# ML estimates for real and hypothetical materials (not simulated directly)

Calculations on Ge2PtAuO6 (P21) with ML-DFT (r2SCAN) yield an electron effective mass of 2.42 m_e.